Estimates, from a fitted model

For each compound: ML-estimated elastic stiffness constant C44 [GPa]; ML-estimated volume modulus [GPa]; ML-estimated formation enthalpy [eV atom⁻¹]
Co0.982Zn0.018O2H2 | 28.4 54 -1.12
EuTi0.76Nb0.24O3 | 97 173 -3.41
Cd2Si | 33.2 63 0.02
GdP2Rh2C | 62 156 -0.84
BaAl12O19 | 87 189 -3.48
Sr2RuS4 | 23.8 64 -1.48
Ca2ZrAu2F14 | 17.0 20.9 -2.73
Fe0.56Pd0.44 | 92 173 -0.11
RbLi2H3 | 13.6 17.3 -0.37
BaNi13 | 80 144 -0.04
Sr3Zr3HgF19 | 21.6 49.0 -3.86
TmKO2 | 43.0 88 -3.14
K2Ni | 2.50 10.2 0.16
Cs3N | 1.67 10.3 -0.11
BaCo2(PS4)2 | 18.8 32.6 -0.82
Ti5C6 | 168 240 -0.88